Surrogate-model predictions

estimated HSE06 gives the As-on-O substitution paired with Be at a site normally held by Al at nearest-neighbour distance in α-Al2O3 a complex binding energy, As_O(+3) + Be_Al(-1) → As_O–Be_Al(+2) of 3.21 eV.

estimated HSE06 predicts that a complex of Hf substituting for Ga and substitutional W on the Ga sublattice in zinc-blende GaSb (F-43m) has an equilibrium binding energy at mid-gap of -0.02 eV.

surrogate HSE06 predicts that N in place of one O atom beside Ag in place of one Ge atom in quartz-type GeO2 has a complex binding energy, Ag_Ge(0) + N_O(0) → Ag_Ge–N_O(0) of 2.92 eV.

surrogate HSE06 gives S on the Ge site next to a Fe_i interstitial in germanium a complex binding energy, S_Ge(0) + Fe_i(+1) → S_Ge–Fe_i(+1) of 0.91 eV.

ML-estimated HSE06 predicts that In in place of one Si atom beside B replacing a Si atom in β-Si3N4 has a defect-pair binding energy for B_Si(0) + In_Si(0) → B_Si–In_Si(0) of 0.9 eV.

ML-HSE06 gives Al on the N site next to Ca in place of one Al atom in wurtzite AlN (P63mc) a binding energy (positive if they attract) (Fermi level at the valence band's top) of 3.77 eV.

ML-estimated HSE06 gives the nearest-neighbour pair of the Sn_Si substitutional defect and Zn at a site normally held by Zr in ZrSiO4 (I41/amd) a binding energy evaluated at mid-gap of 0.31 eV.

surrogate HSE06 predicts that Al on Zr's site next to Ta on Zr's site in Hf0.5Zr0.5O2 in hafnia's polar orthorhombic form, with Hf and Zr in alternate (001) planes has a binding energy associated with Al_Zr(0) + Ta_Zr(+1) → Al_Zr–Ta_Zr(+1) of 0.18 eV.

surrogate HSE06 predicts that the N_O-K_i pair in bixbyite In2O3 (Ia-3) has a binding energy of the neutral pair of 1.18 eV.

ML-estimated HSE06 gives one Se atom in place of a host O atom directly beside a single Li interstitial in α-quartz SiO2 a reaction energy gain for Se_O(0) + Li_i(-1) → Se_O–Li_i(-1) of 1.12 eV.

surrogate HSE06 predicts that the first-neighbour pair formed by a single Ca atom replacing B and Be at a site normally held by B in cubic BAs (F-43m) has a charge-neutral pair binding energy of 0.87 eV.

surrogate HSE06 predicts that beryllium replacing silicon neighboring vanadium replacing silicon in 4H-SiC has a binding energy E$_{b}$ for neutral pair from neutral constituents (positive if bound) of 1.45 eV.

estimated HSE06 gives Al on Zr's site next to W on Zr's site in monoclinic ZrO2 a charge-conserving binding energy for Al_Zr(0) + W_Zr(+2) → Al_Zr–W_Zr(+2) of 0.36 eV.

ML-HSE06 gives a Be_C substitution next to substitutional Zn on the C sublattice in diamond a binding energy (attraction positive) for Be_C(-1) + Zn_C(0) → Be_C–Zn_C(-1) of 4.28 eV.

estimated HSE06 predicts that the C_i defect next to a vacant Si site in silicon has a binding energy (positive if they attract) (v_Si(-1) + C_i(0) → v_Si–C_i(-1)) of 3 eV.

surrogate HSE06 gives Sn at a Zn site paired with interstitial F in zincite (ZnO) a neutral-state association energy of 2.91 eV.

ML-estimated HSE06 predicts that the Be_Ga-In_Ga complex in zinc-blende GaAs has a binding energy for Be_Ga(-1) + In_Ga(0) → Be_Ga–In_Ga(-1) of 0.02 eV.

ML-HSE06 predicts that the Ga_W-Fe_i complex in bulk 2H-WS2 has a fixed-charge binding energy (q = -1) of 2.24 eV.

ML-estimated HSE06 gives Al on B's site next to Br on N's site in cubic BN a complex binding energy, Al_B(0) + Br_N(+2) → Al_B–Br_N(+2) of -0.16 eV.

ML-HSE06 predicts that the Fe interstitial paired with P substituting for In at nearest-neighbour distance in InGaZnO4 (P2/m) (an ordered alloy) has a binding energy of the complex formed via P_In(0) + Fe_i(0) → P_In–Fe_i(0) of 1.07 eV.

ML-HSE06 predicts that the 1NN complex of one F atom in an interstitial position with the Te-on-O substitution in HfSiO4 (I41/amd) has a complex binding energy, Te_O(+2) + F_i(-1) → Te_O–F_i(+1) of 2.56 eV.

estimated HSE06 gives one As atom in place of a host O atom as a nearest neighbour of one In atom in place of a host Hf atom in m-HfO2 a binding energy of the +4 complex of 1.89 eV.

surrogate HSE06 gives a Re-on-Mg substitution next to vanadium in an interstitial position in B1 MgO a complex binding energy (isolated defects minus complex) for neutral defects of 1.76 eV.

estimated HSE06 predicts that the Cd_Ga-Mo_Ga complex in hexagonal GaN has a binding energy (positive if they attract) (Fermi level at mid-gap) of 1.04 eV.

ML-predicted HSE06 gives La on the Mo sublattice as a nearest neighbour of the P_S substitutional defect in 2H-MoS2 (P63/mmc) an energy lowering upon pairing, La_Mo(-1) + P_S(-1) → La_Mo–P_S(-2) of -0.59 eV.

ML-estimated HSE06 predicts that magnesium at a gallium site paired with a P_Ga substitution in β-Ga2O3 (C2/m) has a binding energy (positive if they attract) (Mg_Ga(-1) + P_Ga(+2) → Mg_Ga–P_Ga(+1)) of 0.99 eV.

surrogate HSE06 gives the 1NN complex of Si on the Sn sublattice with Al at a site normally held by Sn in tetragonal rutile SnO2 an energy gain upon Al_Sn(-1) + Si_Sn(0) → Al_Sn–Si_Sn(-1) of 0.07 eV.

ML-predicted HSE06 gives the first-neighbour pair formed by the Se-on-P substitution and a single In atom replacing Ga in zinc-blende GaP (F-43m) a E_B (neutral) of 0.03 eV.

ML-predicted HSE06 predicts that a Ga atom occupying an O site next to an extra, interstitial Li atom in bixbyite Sc2O3 has a binding energy (positive if they attract) (Ga_O(+1) + Li_i(+1) → Ga_O–Li_i(+2)) of 0.17 eV.

ML-HSE06 gives a Cu_Ti substitution next to fluorine substituting for oxygen in anatase (TiO2) a binding energy with pair and constituents neutral of 3.12 eV.

ML-predicted HSE06 predicts that the Zn_Sn-Cr_i pair in litharge-type SnO has a complex binding energy, Zn_Sn(-1) + Cr_i(+2) → Zn_Sn–Cr_i(+1) of 1.94 eV.

ML-estimated HSE06 predicts that the nearest-neighbour configuration of one C atom in place of a host Si atom and Zn at a site normally held by Ge in zinc-blende SiGe (F-43m) (an ordered alloy) has a binding energy when E_F lies at mid-gap of 0.3 eV.